ML-r2SCAN+rVV10 predicts that RaOs2F12 (space group P-1) has a hole mass of 28.6 m_e.

ML-r2SCAN+rVV10 with HSE06 band edges predicts that F-43m ZnS(100) on Fm-3m SrO(100) has a valence offset (film less substrate) of 0.89 eV.

ML-r2SCAN with HSE06's shift predicts that amorphous Te26Sb42Se32 (remark: a learned potential made the glass; this method failed a lab check) has an estimated Tauc gap of 0.81 eV.

ML-HSE06 + SOC predicts that an In0.375Ga0.625As0.0625Sb0.9375/GaAsSb (Sb content 81.25%) heterostructure, (001) orientation, at the in-plane lattice constant of GaSb (remark: this method failed a lab check) has an electron barrier from the first layer into the second of -0.05 eV.

ML-r2SCAN predicts that monoclinic Ti3Cu4Ge4 (space group C2/m, monoclinic) has a bulk modulus of 137 GPa.

ML-r2SCAN+U+rVV10 predicts that the (101) triclinic CrZr2O6 surface (space group P-1, triclinic) has a surface energy of 1.16 J/m².

ML-r2SCAN with HSE06 band edges predicts that the interface between osmium dioxide and β-Ga2O3 (-201) (remark: this method failed a lab check) has an electron barrier of 1.43 eV.

ML-r2SCAN predicts that tetragonal Al3Ni13B3MoN8 (space group I4/mmm, tetragonal) has a resistivity at 300 K of 36.3 μΩ cm.

ML-r2SCAN gives orthorhombic Sc6AlGe5 (space group Immm, orthorhombic) a plasma frequency of 3.20 eV.

ML-HSE06 predicts that tetragonal V8CuGe7Te21Se3 (space group I4mm, tetragonal) has an estimated band gap of 0.00 eV.

ML-r2SCAN gives tetragonal LaPd2AsP (space group P4/nmm, tetragonal) an estimated band gap of 0.00 eV.

ML-r2SCAN predicts that orthorhombic ordered MgTe0.75Se0.25 (space group Pmn21, orthorhombic) has an electronic permittivity by r2SCAN of 4.82.

ML-r2SCAN predicts that the interface between zirconium carbide and zinc sulfide (110) has an interface energy of 0.02 J/m².

ML-r2SCAN gives rhombohedral YSc2PdGa4 (space group R-3m, rhombohedral) an estimated band gap of 0.00 eV.

ML-r2SCAN+U predicts that monoclinic Mg2Ti2Mn21O46 (space group P2, monoclinic) has a formation energy of -2.05 eV per atom.

ML-r2SCAN, without spin-orbit coupling, averaged at 300 K, over all directions gives trigonal SrMg2As2 (space group P-3m1, trigonal) a mean hole mass of 0.57 mₑ.

ML-r2SCAN predicts that the (201) orthorhombic Ti3TaC4 surface (space group Cmmm, orthorhombic) has a surface energy of 1.70 J/m².

ML-HSE06 predicts that the (2-1-12) surface of Cr(SO3)F (space group P-31m) (from the bulk band edges) has an ionization potential of 8.71 eV.

ML-r2SCAN with HSE06 band edges predicts that the interface between titanium diboride and SiGe (001) (remark: this method failed a lab check) has an electron barrier of 0.62 eV.

ML-HSE06 gives W3Te2Zr2S2 (space group P2/c) an estimated band gap of 0.00 eV.

ML-r2SCAN, quasi-harmonic to first order gives orthorhombic Cu3GeAl4 (space group Amm2, orthorhombic) a mean linear thermal expansion at 300 K by r2SCAN of 15.2 10⁻⁶/K.

ML-HSE06 predicts that trigonal CaCl2F12 (space group P-3, trigonal) has an estimated band gap of 5.22 eV.

ML-HSE06 + SOC predicts that an In0.5625Al0.25Ga0.1875As/InAlAs (In content 37.5%) heterostructure, (110) orientation, at the in-plane lattice constant of GaSb (remark: this method failed a lab check) has a hole barrier from the first layer into the second of 0.10 eV.

ML-r2SCAN gives monoclinic Ba4NiAt2N3 (space group C2/c, monoclinic) (remark: without LO-TO splitting) a highest zone-center phonon frequency of 969 cm⁻¹.

ML-HSE06, on the structure from r2SCANh gives Bi12ZrO20 sillenite an electronic permittivity in HSE06 of 5.40.

ML-r2SCAN gives monoclinic BaZrSi2O7 (space group C2/c, monoclinic) a formation energy of -3.36 eV per atom.

ML-r2SCAN gives monoclinic CsTlZnF4 (space group P21/m, monoclinic) a hole mass of 2.53 m_e.

ML-r2SCAN gives the (100) cubic Sr2AlRhO6 surface (space group Fm-3m, cubic) a work function of 4.03 eV.

ML-r2SCAN+D4 gives the (001) orthorhombic I(TeO3)F surface (space group Pnma, orthorhombic) an ionization potential of 6.98 eV.

ML-r2SCAN gives In in the Al matrix (T = 450 K) a free energy of segregation to grain boundaries of -0.52 eV.

ML-PBEsol gives the (0001) trigonal Ba2Hf6S9 surface (space group P-31m, trigonal) a work function of 2.15 eV.

ML-r2SCAN+rVV10 with HSE06 band edges predicts that an O-on-Se substitution (O_Se) in monoclinic BaAgAuGeSe4 (space group C2, monoclinic) (remark: further charges may be stable) has a transition level above valence band (+1/0) of 0.01 eV.